Estimates, from a fitted model

Columns: ML-estimated bulk modulus B [GPa]; ML-estimated formation enthalpy [eV/atom]; ML-estimated atomic volume [Å³/atom]; ML-estimated highest optical mode frequency [cm-1]
orthorhombic CrAsCl (Pnma) is 33.8, -0.77, 19.47, 342
MgZn1.2Ge0.8 is 63, -0.19, 18.27, 244
Mo<sub>3</sub>Sn<sub>3</sub>Cr<sub>2</sub>O<sub>12</sub> is 89, -1.91, 12.93, 782
Tl<sub>1.5</sub>Cd<sub>0.5</sub>Mo<sub>2</sub>O<sub>7</sub> is 35.6, -1.74, 17.01, 938
Zn<sub>0.91</sub>Be<sub>0.09</sub>Te is 53, -0.59, 27.5, 372
Mg<sub>0.4</sub>Ca<sub>0.6</sub>IrO<sub>3</sub> is 173, -1.86, 11.03, 691
RuYSi is 110, -0.85, 18.34, 352
selenium monoxide is 18.6, -0.55, 18.76, 676
Sb<sub>2</sub>WCl<sub>6</sub> is 16.8, -0.82, 27.6, 390
Y<sub>0.992</sub>Eu<sub>0.008</sub>As<sub>0.994</sub>P<sub>0.006</sub>O<sub>4</sub> is 142, -2.73, 13.02, 891
WTe0.0626S0.9804 is 93, -0.55, 17.98, 434
YTe<sub>9</sub>N<sub>4</sub>Cl<sub>7</sub> is 16.9, -0.39, 28.7, 817
Y<sub>0.99</sub>La<sub>0.01</sub>As<sub>0.994</sub>P<sub>0.006</sub>O<sub>4</sub> is 142, -2.72, 13.01, 888
Hf0.96Ta0.04 is 108, -0.05, 22.3, 138
B<sub>0.49</sub>C<sub>0.51</sub>N<sub>0.67</sub> is 40.4, -0.41, 11.28, 2192
HSe is 9.1, -0.03, 18.27, 2155